Estimated by a model fitted to DFT

{"compound": "θ-Al₂O₃", "space_group": "C2/m, no. 12", "system": "Hf substituting for Al next to Ta substituting for Al (Hf_Al–Ta_Al)", "method": "ML-HSE06 hybrid DFT", "binding energy (positive if bound) for Hf_Al′ + Ta_Al× ⇌ (Hf_Al–Ta_Al)′ [eV]": 1.34}
{"compound": "HfO2", "space_group": "Pca21", "system": "Al on Hf's site next to P on Hf's site", "method": "surrogate HSE06 hybrid DFT", "binding energy (positive if bound) for Fermi level at the host's own trapped hole's level [eV]": 0.72}